Machine-learning estimates, not calculations

SnO$_2$(100) with a Xe(100) overlayer by estimated r²SCAN+rVV10 -> interface separation energy 0.17 J m⁻²
cubic PbTiO$_3$(100) with an Y$_2$C$_3$(110) overlayer by estimated r²SCAN+rVV10 (remark: this method failed a lab check: work of separation) -> interface separation energy 2.99 J m⁻²
cubic La(110) with a ZrSi$_2$(021) overlayer by estimated r²SCAN+rVV10 -> interface separation energy 2.72 J m⁻²
SrHfO$_3$(001) with a Nb$_5$N$_6$(10-12) overlayer by estimated r²SCAN+rVV10 (remark: this method failed a lab check: work of separation) -> interface separation energy 1.8 J m⁻²
SrTl(100) with a MgB$_2$(10-10) overlayer by estimated r²SCAN+rVV10 -> interface separation energy 1.97 J m⁻²
hexagonal MoTe$_2$(0001) with a Cu(110) overlayer by estimated r²SCAN+rVV10 (remark: this method failed a lab check: work of separation) -> interface separation energy 1.09 J m⁻²
Hf(0001)/VC(110) by estimated r²SCAN+rVV10 (remark: this method has passed no lab check, and failed one on pairs that react) -> work of interfacial separation per unit area 5.9 J m⁻²
P4/mmm Ba2Nb5O9(001) on P63/mmc MnAs(10-10) by estimated r²SCAN+rVV10 -> interface separation energy 0.82 J m⁻²
PtIn$_2$(111) with a ZrRh$_3$(110) overlayer by estimated r²SCAN+rVV10 -> interface separation energy 3.25 J m⁻²
P4/nmm InBi(001) on P63mc AlN(10-10) by estimated r²SCAN+rVV10 (remark: this method failed a lab check: work of separation) -> interface separation energy 0.74 J m⁻²
RbO(011) with a Mo$_2$C(111) overlayer by estimated r²SCAN+rVV10 (remark: this method failed a lab check: work of separation) -> interface separation energy 0.99 J m⁻²
NbSi$_2$(10-10) with a FeCo(110) overlayer by estimated r²SCAN+rVV10 -> interface separation energy 4.08 J m⁻²
Fe(110) on C(0001) (graphite structure) by estimated r²SCAN+rVV10 (remark: this method failed its lab check) -> work of interfacial separation per unit area 0.62 J m⁻²
Ba$_2$ZnAs$_2$(010) with a Pt$_5$Se$_4$(001) overlayer by estimated r²SCAN+rVV10 (remark: this method failed a lab check: work of separation) -> interface separation energy 0.99 J m⁻²
cubic C(111) with a BaTe$_2$(100) overlayer by estimated r²SCAN+rVV10 -> interface separation energy 1.73 J m⁻²
Pnma PbCl2(001) on C2/c BiVO4(010) by estimated r²SCAN+rVV10 -> interface separation energy 0.42 J m⁻²
P63/mmc Re(0001) on Pnma Ru2Si(010) by estimated r²SCAN+rVV10 -> interface separation energy 5.28 J m⁻²
ZnSiO$_3$(100) with a TbHg(111) overlayer by estimated r²SCAN+rVV10 (remark: this method failed a lab check: work of separation) -> interface separation energy 2.78 J m⁻²
HoHg(100) with a Nb$_5$Te$_4$(110) overlayer by estimated r²SCAN+rVV10 -> interface separation energy 1.89 J m⁻²
Be(0001) with a TiH$_2$(101) overlayer by estimated r²SCAN+rVV10 -> interface separation energy 2.5 J m⁻²
K$_3$P(10-10) with a K$_2$SO$_4$(100) overlayer by estimated r²SCAN+rVV10 -> interface separation energy 0.57 J m⁻²
TlSbTe$_2$(0001) with a GaAs(111)A overlayer by estimated r²SCAN+rVV10 -> interface separation energy 0.29 J m⁻²
Pm-3m YMg(110) on Pm-3m LiTl(111) by estimated r²SCAN+rVV10 -> interface separation energy 1.6 J m⁻²
Os(0001) on C(0001) (graphite structure) by estimated r²SCAN+rVV10 (remark: this method failed its lab check) -> work of interfacial separation per unit area 0.59 J m⁻²